# Learned estimates of DFT results for known or invented materials (not simulated directly)

With ML-r2SCAN+rVV10 with HSE06 band edges, we obtain for the β-Co (111)/hexagonal GaN (10-10) interface (remark: this method failed a lab check) a φ_Bn of 1.32 eV.
With ML-r2SCAN+rVV10 with HSE06 band edges, we obtain for the 3C-Ag (100)/hexagonal InN (10-10) interface (remark: this method failed a lab check) a φ_Bn of -0.50 eV.
Calculations on the tetragonal Sn (110)/monoclinic SrBi2O4 (100) interface with ML-r2SCAN+rVV10 with HSE06 band edges (remark: this method failed a lab check) yield a φ_Bn of 1.25 eV.
Calculations on the trigonal TiTe2 (0001)/tetragonal MgSiAs2 (100) interface with ML-r2SCAN+rVV10 with HSE06 band edges (remark: this method failed a lab check) yield a φ_Bn of 1.10 eV.
With ML-r2SCAN+rVV10 with HSE06 band edges, we obtain for the cubic TmAu (110)/trigonal BaMg2P2 (10-11) interface (remark: this method failed a lab check; 4f levels left out) a φ_Bn of 0.12 eV.
With ML-r2SCAN+rVV10 with HSE06 band edges, we obtain for Pm-3m ZrRh3(111) on R-3m Sr3V2O8(0001) (remark: this method failed a lab check) a φ_Bn of 0.72 eV.
Calculations on Fm-3m Ag(100) on Pbcn Rh2O3(010) with ML-r2SCAN+rVV10 with HSE06 band edges (remark: this method failed a lab check) yield a φ_Bn of 1.19 eV.
Calculations on the face-centered cubic Pt (100)/rhombohedral Ba3As2O8 (0001) interface with ML-r2SCAN+rVV10 with HSE06 band edges (remark: this method failed a lab check) yield a φ_Bn of 3.27 eV.